C₄O₆ (#227), (111) surface plane | ML-DFT-r2SCAN | ionization potential (IP): 8.55 eV
Cs₂Be₄Ag₃Sb₃Te₁₂ (#5), (100) surface plane | ML-r²SCAN+rVV10 | ionization potential (IP): 4.50 eV
iron(III) arsenate (FeAsO₄) (#63), (011) surface plane | ML-DFT-r2SCAN | ionization potential (IP): 7.82 eV
Ca4GeSe5 (I4), (001) surface | ML-r²SCAN+rVV10 | ionization potential (IP): 5.06 eV
LiSrCaMg₂GaN₄ (#10), (221̄) surface plane | ML-DFT-r2SCAN | ionization potential (IP): 3.17 eV
AgC2H6OCl (P21/c), (100) surface | ML-r²SCAN+rVV10 | ionization potential (IP): 5.95 eV
LaClF2 (R-3m), (0001) surface | ML-DFT-r2SCAN | ionization potential (IP): 8.78 eV
Li₂ReBr₆ (lithium rhenium bromide) (#162), (202̄1) surface plane | ML-r²SCAN+rVV10 | ionization potential (IP): 6.55 eV
MnF2 (P42/mnm), (110) surface | ML-r²SCAN+U | ionization potential (IP): 6.30 eV
Ag₂HfO₃ (silver hafnium oxide) (#36), (110) surface plane | ML-DFT-r2SCAN | ionization potential (IP): 5.89 eV
Na₃Ba₃GaAs₄ (sodium barium gallium arsenide) (#186), (101̄0) surface plane | ML-DFT-r2SCAN | ionization potential (IP): 2.47 eV
CaIn2Te2S2 (Cccm), (011) surface | ML-DFT-r2SCAN | ionization potential (IP): 6.15 eV
Ba3Fe2O6 (R-3c), (10-10) surface | ML-r²SCAN+U | ionization potential (IP): 3.47 eV
Cd₆MnO₈ (cadmium manganese oxide) (#12), (110) surface plane | ML-DFT-r2SCAN | ionization potential (IP): 5.17 eV
ZnFe₂Pt₅O₁₄ (zinc iron platinum oxide) (#1), (101̄) surface plane | ML-r²SCAN+rVV10 | ionization potential (IP): 6.17 eV
BaCa₂O₃ (barium calcium oxide) (#164), (112̄0) surface plane | ML-DFT-r2SCAN | ionization potential (IP): 3.63 eV
Na4Mg4AlIn3Se12 (Pca21), (201) surface | ML-r²SCAN+rVV10 | ionization potential (IP): 5.32 eV
YInS₂ (yttrium indium sulfide) (#166), (011̄8) surface plane | ML-DFT-r2SCAN | ionization potential (IP): 4.55 eV
Ce₂ZrO₅S (#14), (100) surface plane | ML-r²SCAN+rVV10 | ionization potential (IP): 6.28 eV
Na₆Sb₂O (#12), (201̄) surface plane | ML-r²SCAN+rVV10 | ionization potential (IP): 2.66 eV
Cs₃SbTe₃S (#160), (112̄0) surface plane | ML-r²SCAN+rVV10 | ionization potential (IP): 3.89 eV
Swarts reagent (SbF₃) (#162), (101̄0) surface plane | ML-r²SCAN+rVV10 | ionization potential (IP): 7.56 eV
SrNdAlO4 (I4mm), (110) surface | ML-DFT-r2SCAN (remark: 4f levels left out) | ionization potential (IP): 5.85 eV
HgPdS2 (C2/c), (100) surface | ML-r²SCAN+rVV10 | ionization potential (IP): 5.67 eV
ZnSbP (#76), (110) surface plane | ML-DFT-r2SCAN | ionization potential (IP): 4.81 eV
RhAl₂F₉ (rhodium aluminum fluoride) (#164), (101̄0) surface plane | ML-DFT-r2SCAN | ionization potential (IP): 8.69 eV
Ba₁₁Fe₂O₁₄ (barium iron oxide) (#2), (22̄1) surface plane | ML-DFT-r2SCAN | ionization potential (IP): 2.58 eV
K₂CaGeTe₄ (#121), (213) surface plane | ML-r²SCAN+rVV10 | ionization potential (IP): 4.54 eV
Ca₃Ga₂N₄ (calcium gallium nitride) (#15), (100) surface plane | ML-r²SCAN+rVV10 | ionization potential (IP): 2.50 eV
GeOSe (#166), (0001) surface plane | ML-r²SCAN+rVV10 | ionization potential (IP): 6.25 eV
KLiSnSe2 (C2/m), (001) surface | ML-DFT-r2SCAN | ionization potential (IP): 3.84 eV
vanadyl arsenate (VO(AsO₄)) (#14), (010) surface plane | ML-r²SCAN+rVV10 | ionization potential (IP): 8.39 eV